Machine-learning estimates for materials that may not exist.

ML-r2SCAN meta-GGA run on La3Rh4Zn4 in Immm finished: formation energy from the elements = -0.63 eV per atom